Estimates from a network trained on simulations for possibly hypothetical materials:

BaPdNb [Pnma] | ML-r²SCAN+rVV10 | cohesive energy: 4.54 eV/atom
Y2MnC4 [P-1] | ML-r2SCAN | Curie Weiss temperature: -39 K
FePtZnIn intermetallic [F-43m] | ML-r2SCAN | unscreened plasma energy of free electrons: 4.24 eV
Al2TiO5 (dialuminium titanium pentaoxide) [C2/c] | ML-r2SCAN | hole density of states mass: 3.59 m_e
ordered Ta0.5Nb0.5WS4 [Pmm2] | ML-r2SCAN | interband ε2 (1.25 eV): 0.98
Co1 Ir1 Ni2 Pd4 Rh2 [P4mm] | ML-PBEsol | magnetisation: 0.272 T
As2 Li1 Mn1 O7 [P2_1] | ML-r2SCAN | distance to the next valence band: 0.147 eV
Ni2GaAsO6 [C222] | ML-r²SCAN shifted to the HSE06 gap | birefringence at 589 nm: 0.028
GaAl2P3 (gallium aluminum phosphide) [Cc] | ML-r2SCAN | r2SCAN gap without the coupling: 1.84 eV
HfMnB (hafnium manganese boride) [P-62m] | ML-r2SCAN | predicted band gap with spin-orbit coupling: 0.00 eV
Ga2O3-Al2O3-SnO2 glass (molar ratio 58.7:33.7:7.7) | ML-r²SCAN+rVV10 (remark: a learned potential made the glass) | mean bond length: 1.875 Å
Co5 P2 Si1 [P3] | ML-r²SCAN+rVV10 | permittivity at 633 nm (ε2): 22.8
Cd1 La4 O1 Se6 [P6_3mc] | ML-r²SCAN and HSE06 | largest shear d: 12.8 pC/N
BaSrAuIn intermetallic [Amm2] | ML-r2SCAN | daylight through a 10 nm film: 48.6 %
Fe2Co3Pt9I6 (iron cobalt platinum iodide) [Fmm2] | ML-r2SCAN | absorption of a small sphere in water (400 to 700 nm): 14.9 μm²/μm³
As1 N1 Na1 Pa1 [P4/nmm] | ML-r²SCAN shifted to the HSE06 gap + spin-orbit coupling | birefringence at 589 nm: 0.81